Estimates for ideal, clean interfaces

We ran ML-predicted r2SCAN+rVV10 on R-3m PtCoO2 (0001) on Fd-3m Ge (110) (remark: this method failed a lab check: work of separation) and found that its ideal work of separation is 4.66 J/m^2.
When Pm-3n Nb3Sn (110) on P-4m2 Si3Ge (112) [diamond structure (110)] is calculated with ML-predicted r2SCAN+rVV10 (remark: this method failed a lab check: work of separation), the ideal work of separation is 4.61 J/m^2.
We ran ML-predicted r2SCAN+rVV10 on P4/mbm V3B2 (110) on P6/mmm VB2 (10-11) and found that its ideal work of separation is 5.67 J/m^2.
We ran ML-predicted r2SCAN+rVV10 on P63/mmc AuSn (10-11) on P4/mmm Sr2Nb5O9 (001) and found that its ideal work of separation is 1.25 J/m^2.
We ran ML-predicted r2SCAN+rVV10 on an Al (001) coating on W2C (111) (remark: this method has passed no lab check, and failed one on pairs that react) and found that its ideal work of separation is 3.21 J/m^2.
We ran ML-predicted r2SCAN+rVV10 on Pm-3m ScAl3 (100) on Fm-3m CsF (100) (remark: this method failed a lab check: work of separation) and found that its ideal work of separation is 0.82 J/m^2.
We ran ML-predicted r2SCAN+rVV10 on P21/c TlAsS2 (001) on P-4m2 AlGaAs2 (100) [zincblende (110)] and found that its ideal work of separation is 0.42 J/m^2.
We ran ML-predicted r2SCAN+rVV10 on P4/mmm CoPt(101) on I41/amd Sn(100) and found that its ideal work of separation is 2.58 J/m^2.
We ran ML-predicted r2SCAN+rVV10 on I41/a CaWO4 (001) on P43212 SiO2 (001) and found that its ideal work of separation is 2.3 J/m^2.
When Pnma Ni3B (010) on R-3m B6O (10-11) is calculated with ML-predicted r2SCAN+rVV10 (remark: this method failed a lab check: work of separation), the ideal work of separation is 4.1 J/m^2.
We ran ML-predicted r2SCAN+rVV10 on P6/mmm Li3N(11-20) on P4/nmm SnO(001) and found that its ideal work of separation is 0.46 J/m^2.
When R-3m Bi (0001) on Im-3m Cs (111) is calculated with ML-predicted r2SCAN+rVV10, the ideal work of separation is 0.48 J/m^2.
We ran ML-predicted r2SCAN+rVV10 on P4/mmm NbIr (101) on Ibam V6Si5 (010) and found that its ideal work of separation is 4.58 J/m^2.
We ran ML-predicted r2SCAN+rVV10 on I4/mcm CuAl2 (211) on Fm-3m Pd (111) and found that its ideal work of separation is 4.45 J/m^2.
When I-4 ZnGa2Se4 (100) on Fm-3m Li2O (111) is calculated with ML-predicted r2SCAN+rVV10, the ideal work of separation is 0.19 J/m^2.
We ran ML-predicted r2SCAN+rVV10 on P63/mmc Sc2O2S (0001) on P-3m1 Ge2As2Te5 (0001) and found that its ideal work of separation is 0.26 J/m^2.